Surrogate-model predictions

Within ML-predicted r2SCAN+rVV10, P-3m1 TiTe2(0001) on Cmcm Ta3N5(001) (remark: this method failed a lab check: work of separation) is found to have a W_sep of 0.63 J m-2. Within ML-predicted r2SCAN+rVV10, ThGe(100) (Fm-3m) with a RuO2(110) (P42/mnm) overlayer is found to have a W_sep of 3.15 J m-2. IrP3(100) (Im-3) with an Ag(100) (Fm-3m) overlayer was studied in ML-predicted r2SCAN+rVV10 (remark: this method failed a lab check: work of separation), where its W_sep equals 1.67 J m-2. Within ML-predicted r2SCAN+rVV10, CdAs2(110) (I4122) with a TiSb2(110) (I4/mcm) overlayer (remark: this method failed a lab check: work of separation) is found to have a W_sep of 0.95 J m-2. CaZrO3(010) (Pnma) with an InPS4(100) (I-4) overlayer was studied in ML-predicted r2SCAN+rVV10, where its W_sep equals 0.46 J m-2. Y5Si3(0001) (P63/mcm) with a Ti2InN(0001) (P63/mmc) overlayer was studied in ML-predicted r2SCAN+rVV10, where its W_sep equals 3.13 J m-2. Within ML-predicted r2SCAN+rVV10, AgAlO2(10-10) (P63/mmc) with an AcH2(110) (Fm-3m) overlayer (remark: this method failed a lab check: work of separation) is found to have a W_sep of 1.57 J m-2. K2Te(110) (Fm-3m) with a Cu2S(101) (P43212) overlayer was studied in ML-predicted r2SCAN+rVV10, where its W_sep equals 0.54 J m-2.